* body-centered tetragonal In(101) on hexagonal Ru(10-10), lattice match 4: ML-r²SCAN+rVV10 (remark: this method failed a lab check) work of separation per unit area 3.29 J/m²